These calculated values have been blurred a little, so none is exact

When the Ta–Zr complex (Ta_Hf–Zr_Hf) in ferroelectric orthorhombic HfO2 is calculated with approximate HSE06 hybrid DFT, the transition level above valence band (-1/-3) is 5.35 eV.
We ran approximate HSE06 hybrid DFT on the Zn–Zn complex (Zn_Ga–Zn_Ga) in β-Ga2O3 (space group C2/m) and found that its transition level above valence band (0/-1) is 1.23 eV.
When the Mg–Sr complex (Mg_Zr–Sr_Zr) in m-ZrO2 is calculated with approximate HSE06 hybrid DFT (remark: the host may rearrange around Mg_Zr–Sr_Zr(-2)), the transition level above valence band (-2/-4) is 2.29 eV.
We ran approximate HSE06 hybrid DFT on C on Si's site next to Sb on Si's site in diamond cubic Si (space group Fd-3m) and found that its transition level above valence band (0/-1) is 1.59 eV.
We ran approximate HSE06 hybrid DFT on the C–O complex (C_Al–O_i) in alpha-Al2O3 (space group R-3c) (remark: the host may rearrange around C_Al–O_i(+3)) and found that its transition level above valence band (+3/+2) is 0.68 eV.
We ran approximate HSE06 hybrid DFT on the Be–Ti complex (Be_Si–Ti_Si) in 4H-SiC (space group P63mc) and found that its transition level above valence band (0/-1) is 0.5 eV.
We ran approximate HSE06 hybrid DFT on the O–Ti complex (O_N–Ti_Al) in AlN (remark: at or just beyond a band edge in HSE06) and found that its transition level above valence band (-1/-2) is 5.36 eV.
When the Be–H complex (Be_B–H_i) in h-BN is calculated with approximate HSE06 hybrid DFT, the transition level above valence band (0/-2) is 4.22 eV.
When the Si–Ti complex (Si_N–Ti_Si) in β-Si3N4 is calculated with approximate HSE06 hybrid DFT, the transition level above valence band (0/-2) is 4.24 eV.